Estimates, from a fitted model

Columns: ML-estimated highest zone-centre phonon frequency [cm-1]; ML-estimated enthalpy of formation ΔH_f [eV/atom]; ML-estimated modulus of compression [GPa]; ML-estimated Debye temperature θ_D [K]
Cs₂SiCl₆: 485 -1.9 10.6 136
Mg₂As₁.₇₇V₀.₂₃O₇: 1020 -2.2 95 530
K5TiAu3F18: 617 -2.3 24.2 205
CsSi₈: 501 -0.07 79 443
Sb₂Te₂O (R3̄m, no. 166): 370 -0.48 41.0 181
Mg2As1.41P0.59O7: 1140 -2.4 108 567
Rb4Lu3Ta3Ni8O22: 779 -2.3 110 361
Eu₀.₀₈Er₀.₉₂Cl₃: 302 -2.6 23.4 183
Ca₂CuWO₆: 866 -2.5 141 425
AgBO₂ (silver metaborate): 1393 -1.7 65 280
SrMg2P2 (P-3m1): 318 -1.1 55 423
MgGaH₄O₂F₅: 2486 -2.3 44.2 442
RuP₂O₇: 1205 -2.0 47.8 419
La₂MnZn₃W₂O₁₄: 862 -2.5 126 371
CaIr₀.₇Rh₀.₃O₃: 682 -2.0 169 398
Cs₂YAgCl₆: 295 -2.2 25.6 176